Surrogate-model predictions for materials that may not exist (not first-principles results).

KPS₂ (Cc) was studied in ML-r²SCAN+rVV10, where its average elastic wave velocity vm equals 2.14 km s⁻¹.
Within ML-r²SCAN, SmZnAsO (R3̄m) is found to have an average elastic wave velocity vm of 3.04 km s⁻¹.
Within ML-r²SCAN+rVV10, SbPO₂F₆ (P31m) is found to have an average elastic wave velocity vm of 1.75 km s⁻¹.
KO (Fddd) was studied in ML-r²SCAN, where its average elastic wave velocity vm equals 2.92 km s⁻¹.
Within ML-r²SCAN, LaIn₈CuSe (lanthanum indium copper selenide) (P4̄m2) is found to have an average elastic wave velocity vm of 1.78 km s⁻¹.
Within ML-r²SCAN, the Sn-Al compound SnAl₈ (I4/mmm) is found to have an average elastic wave velocity vm of 3.15 km s⁻¹.
the Ba-Au-In-Pt compound BaAuInPt₂ (I4mm) was studied in ML-r²SCAN, where its average elastic wave velocity vm equals 1.64 km s⁻¹.
the Li-Th-Cu compound LiThCu₄ (I4̄m2) was studied in ML-r²SCAN, where its average elastic wave velocity vm equals 2.04 km s⁻¹.
Within ML-r²SCAN, Ca2Cu4GaGe3 (P-4m2) is found to have an average elastic wave velocity vm of 2.90 km s⁻¹.
Mn₃As₃RhF₆ (P1̄) was studied in ML-r²SCAN, where its average elastic wave velocity vm equals 2.06 km s⁻¹.
Within ML-r²SCAN, the Ru-V-In compound Ru₂VIn (Fm3̄m) is found to have an average elastic wave velocity vm of 3.51 km s⁻¹.
Within ML-r²SCAN, AcMg2ScAg5 (Pm-3m) is found to have an average elastic wave velocity vm of 1.91 km s⁻¹.
Within ML-r²SCAN, Mg₄Au₅Ge (magnesium gold germanide) (P4/mmm) is found to have an average elastic wave velocity vm of 1.64 km s⁻¹.
Within ML-r²SCAN, Ca₃Al₂N₄ (calcium aluminum nitride) (Pnna) is found to have an average elastic wave velocity vm of 5.09 km s⁻¹.
Within ML-r²SCAN+rVV10, Hf₈Cu₃B₄Rh₃ (P2/m) is found to have an average elastic wave velocity vm of 2.95 km s⁻¹.
LaPtCoO₆ (lanthanum platinum cobalt oxide) (P3̄1c) was studied in ML-r²SCAN, where its average elastic wave velocity vm equals 3.04 km s⁻¹.
MnZn2PdN (P4/mmm) was studied in ML-r²SCAN, where its average elastic wave velocity vm equals 3.19 km s⁻¹.
Within ML-r²SCAN, AlNi₅B₂ (aluminum nickel boride) (Immm) is found to have an average elastic wave velocity vm of 3.91 km s⁻¹.
Within ML-r²SCAN, Lu₉Si₁₅N (P2/m) is found to have an average elastic wave velocity vm of 3.36 km s⁻¹.
Within ML-r²SCAN+rVV10, As₁₄H₂₄AuKSi₂O₆S₂ (P1̄) is found to have an average elastic wave velocity vm of 1.56 km s⁻¹.
the Sc-Pd-Al compound Sc₄Pd₃Al (P4/mmm) was studied in ML-r²SCAN, where its average elastic wave velocity vm equals 2.94 km s⁻¹.
the Sc-Co compound Sc₁₃Co₂ (P1̄) was studied in ML-r²SCAN, where its average elastic wave velocity vm equals 3.35 km s⁻¹.
Within ML-r²SCAN, Zr6Ir9W2C (P21/m) is found to have an average elastic wave velocity vm of 2.94 km s⁻¹.
Within ML-r²SCAN+rVV10, Li28Y21BeSb30 (P63) is found to have an average elastic wave velocity vm of 3.06 km s⁻¹.